Pb(001) on Al-ended LiAlO2(101) (γ-LiAlO2 structure); ML-r2SCAN+rVV10 with HSE06 band edges; barrier height Φ_Bn 2.97 eV
melt-quenched amorphous aluminum lanthanum oxynitride (La/(Al+La) = 0.49, N/(N+O) = 0.59); ML-r2SCAN+rVV10 (remark: a learned potential made the glass); mass density ρ_m 5.07 g/cc
CsPu2Mn4TlCl15 (P-1); ML-r2SCAN+U+rVV10; m_e* 24.2 m₀
MgAl2TiN4 (No. 7); ML-DFT (r2SCAN); G-modulus 90 GPa
In4Sb3PO13(112) surface (No. 115); ML-DFT (r2SCAN); ionization potential (IP) 6.09 eV
ThTiSiO6 (No. 102), T = 300 K; ML-DFT (r2SCAN); lattice contribution to thermal conductivity in the isotopically pure limit 4.2 W/m-K
Rb2KAlP2 (No. 72); ML-r2SCAN+rVV10; hole mass 1.46 m₀
monoclinic HfSe3(001) deposited on hexagonal InGaO3(0001); ML-r2SCAN+rVV10 (remark: this method failed a lab check); ideal work of separation 0.29 J/m²
Rb2NaYbCl6 (No. 225); ML-r2SCAN+rVV10; estimated band gap 0.60 eV
a-Al2O3 with a crystalline Hf3TaC4 metal gate, with 4.5 O/nm² at the interface; ML-DFT (r2SCAN) (remark: a learned potential made the glass; this method failed a lab check); EWF 3.73 eV
Ge12H14CdCl4N2 (No. 14); ML-r2SCAN+rVV10; ΔH_f -0.26 eV atom⁻¹
Ba2SnO4 (P4122), at 300 K; ML-DFT (r2SCAN); lattice contribution to thermal conductivity in the isotopically pure limit 2.05 W/m-K
YCuSn3Ir (Cmmm); ML-DFT (r2SCAN); Drude plasma frequency 3.97 eV
VNi2Ga contact to Si(100); ML-DFT (r2SCAN); interfacial energy γ 0.17 J/m²
GaAl7O12 (R-3), Mg on Ga's site; an ML model of the study of a defect (r2SCAN, against HSE06's band edges) (remark: further charges may be stable); defect formation energy at mid-gap under the most favorable growth conditions -0.29 eV
Ca3Mg2Ga4Si4P2 (No. 12); ML-revTPSS; estimated band gap 0.00 eV
Ni3BiN (No. 129); ML-DFT (PBEsol); electrical resistivity at 300 K 36.9 uOhm cm
Ca5TeSe4 (No. 12); ML-r2SCAN+rVV10; m_e* 0.40 m₀
hexagonal Ru(10-10) deposited on hexagonal La10Si8O3(10-10); ML-r2SCAN+rVV10 (remark: this method failed a lab check); ideal work of separation 3.66 J/m²
YAu6Zn6 (No. 71); ML-DFT (r2SCAN); Drude plasma frequency 5.10 eV
AlVO4 (No. 12); ML-r2SCAN, quasi-harmonic to first order; r²SCAN orientation-averaged coefficient of linear thermal expansion at 300 K 5.6 ppm/K
Y2LuAl9O18 (No. 162); ML-DFT (r2SCAN); ε_∞ (r2SCAN) 3.26
ilmenite-type MnVO3 (No. 2); ML-hybrid DFT (HSE06); electronic dielectric constant 5.62
ZnPdF6 (No. 148), terbium replacing palladium; ML-r2SCAN with HSE06 band edges (remark: further charges may be stable; 4f levels left out); charge-state transition level (0/-) referenced to the VBM 1.20 eV
interface between a-Zn0.8Si0.2O1.2 and GaN; ML-r2SCAN with hybrid band edges (remark: a learned potential made the glass; this method failed a lab check); conduction band offset (CBO, Zn0.8Si0.2O1.2 minus GaN) 0.43 eV
TiAl2Ge(110) surface (No. 119); ML-DFT (LDA); vacuum work function 4.29 eV
Cu2SnO4(103) surface (No. 141); ML-DFT (r2SCAN); surface energy 1.07 J/m²
a-ZrO2 with a crystalline Al3Tc metal gate, with 7 O/nm² at the interface; ML-DFT (r2SCAN) (remark: a learned potential made the glass); unrelaxed work of separation 3.02 J/m²
AcRhSi3(101) surface (No. 63); ML-DFT (r2SCAN); surface energy 1.16 J/m²
AsSb5 (No. 164); ML-r2SCAN+rVV10; estimated band gap 0.00 eV
InAl4Sb5 (I-4), (120) surface; ML-r2SCAN+rVV10; ionization potential (IP) 5.06 eV
Ta2Se on AlN(0001); ML-DFT (r2SCAN); interfacial energy γ 1.54 J/m²